According to ML-RPBE, a (111)-oriented intermetallic TiZnAl2 surface [P4/mmm] has a *OH adsorption energy ΔE from RPBE of -1.14 eV.

According to ML-r²SCAN, amorphous Si70Al25La5 oxide (remark: a learned potential made the glass) has a formation energy E_f of -3.00 eV atom⁻¹.

At the ML-r²SCAN level, the gadolinium lutetium oxide Gd7LuO12 [I2_12_12_1] shows an electron effective mass of 0.59 m0.

At the ML-r²SCAN level, K5Ir2O10 [C2221] shows a hole mass of 22.8 m0.

At the ML-r²SCAN level, the magnesium cobalt iridium germanide MgCoIrGe [F-43m] shows an E_form of -0.25 eV atom⁻¹.

According to ML-r²SCAN, a (100)-oriented dicalcium silicide surface [Pnma] has an ionisation energy of 2.36 eV.

At the ML-HSE level, HfZr2O6 [Pbcn] shows a predicted bandgap of 6.02 eV.

At the ML-r²SCAN level, the amorphous SiO2/HfO2 interface modified by an oxide layer of 75 at.% U and 25 at.% Be on a cation basis (remark: a learned potential made the glass; this method failed a lab check; the HfO2 is largely crystalline) shows a V_th shift of -0.142 V.

According to ML-HSE, (S2)Mn2F9 [C2/c] has a predicted bandgap of 3.76 eV.

According to ML-r²SCAN, a (211)-oriented intermetallic Ta6RhCd surface [Pm-3] has an E_vac − E_F of 4.06 eV.

According to ML-r2SCAN+rVV10, WP2(010) grown on SrN2O6(100) (remark: this method failed a lab check) has an ideal work of separation of 0.30 J m⁻².

At the ML-r2SCAN+rVV10 level, Bi2O2Te(101) grown on TiNiSn(110) (remark: this method failed a lab check) shows an ideal work of separation of 1.86 J m⁻².

At the ML-r²SCAN level, GaFeY2 [I4/mmm] shows an E_form of -0.24 eV atom⁻¹.

At the ML-r²SCAN level, the BP(110)/LaPt5 interface shows an interfacial energy γ of 1.20 J m⁻².

According to ML-HSE, C12H22Br2 [C2/c] has a predicted bandgap of 5.81 eV.

At the ML-r2SCAN+rVV10 level, bilayer GeSe2 (remark: this method failed a lab check) shows a W_sep of 0.262 J m⁻².

At the ML model of a dielectric-dependent hybrid + spin-orbit coupling level, the LaLuO3/AgNbO3 heterojunction (substrate: SrTiO3(001)) (remark: this method failed a lab check) shows a CBM of AgNbO3 relative to LaLuO3 of -4.03 eV.

According to ML-r²SCAN, the Ge_Fe + Fe_Ge antisite pair in iron digermanide [Cmcm] (charge: 0) has a formation energy of a close antisite pair of 2.33 eV.

According to ML-r²SCAN, ScZr9O20 [P1] has a predicted bandgap of 0.46 eV.

At the ML-HSE level, Tl2SeOF4 [Cmcm] shows a predicted bandgap of 4.66 eV.

According to ML-r2SCAN+rVV10, the rubidium potassium selenide RbKSe [P4/nmm] has a predicted bandgap of 2.47 eV.

According to ML-r2SCAN with HSE06 band edges, magnesium on the gallium site in AgGaSiS4 [I-4] (remark: further charges may be stable) has a (−/0) level relative to the valence band maximum of 0.61 eV.

At the ML-r2SCAN+rVV10 level, a neutral Ca vacancy in Ca4Ir [Cmce] (Ca-rich) shows an E_f of 1.62 eV.

According to ML-r²SCAN, Ca2Al2O5 [P42/mnm] has an isotope-pure κ_ph at T = 300 K, averaged over directions (BTE, r2SCAN) of 5.8 W m-1 K-1.